# Learned estimates of DFT results

Calculations on amorphous La₃₃.₃Al₄.₅Mg₂.₈O₅₉.₄ with ML-HSE06 (remark: a learned potential made the glass) yield an estimated band gap including tail states of 4.76 eV.

Calculations on ThFe (space group I41/amd) with ML-r2SCAN yield an estimated Eg of 0.00 eV.

With ML-r²SCAN+rVV10, we obtain for a (011̄3)-oriented Ti₃B surface (space group P3̄m1) a vacuum work function of 3.97 eV.

With ML-r2SCAN, we obtain for MgZrN₂ (space group R3̄m) an optical permittivity ε_opt of 7.61.

With an ML model of a learned potential, we obtain for amorphous ScAsSb (atomic ratio Sc:As:Sb = 20:63:17) a mass density of 4.74 g/cc.

Calculations on TaVO₅ (space group Cc) with ML-r2SCAN (remark: without LO-TO splitting) yield a highest-frequency Γ mode without LO–TO splitting of 1035 cm-1.

Calculations on trigonal calcium iodide (0001)/tetragonal Ba₂ZnN₂(101) with ML-r²SCAN+rVV10 (remark: this method failed a lab check) yield a W_sep of 0.25 J/m2.

With ML-r²SCAN with HSE06's shift, we obtain for amorphous SbTeSe (atomic ratio Sb:Te:Se = 13:48:39) (remark: a learned potential made the glass; this method failed a lab check) an estimated optical band gap (Tauc) of 0.68 eV.

Calculations on KNaCu₂I₈ (space group P4̄2c) with ML-HSE06 yield an estimated Eg of 0.67 eV.

With ML-r²SCAN with HSE06 band edges, we obtain for a ruthenium aluminide contact on InGaAs₂(110) (remark: this method failed a lab check) an n-SBH of -0.04 eV.

With ML-HSE06, we obtain for interstitial F in HfF4 (space group P21/c) (remark: further charges may be stable) a trap level Et − Ev (0/-) of 2.41 eV.

Calculations on Nb in dilute solid solution in Pd (palladium) with ML-r2SCAN yield a solution energy relative to the elemental solute of -2.61 eV.

Calculations on As solute in Ni at 500 K with ML-r2SCAN yield a GB segregation free energy of -0.65 eV.

Calculations on trigonal SrMg₂N₂(101̄1)/cubic zinc sulfide (110) with ML-r²SCAN+rVV10 (remark: this method failed a lab check) yield a W_sep of 0.78 J/m2.

With ML-r²SCAN+rVV10, we obtain for Y₆BiAs₂Se₃ (space group C2/m) an estimated Eg of 0.00 eV.

Calculations on F diffusing interstitially in K₂ZnCoF₆ (space group P4/mmm) (ion charge: -1, path: the easiest) with ML-r²SCAN+U on a learned potential's paths yield a migration energy ΔEm of 0.17 eV.